Surrogate-model predictions

Crystal, Functional, Work of separation [J/m²]
ruthenium(0001) (P63/mmc) on top of Zr5Al3C(0001) (P63/mcm), ML-estimated r2SCAN+rVV10, 4.68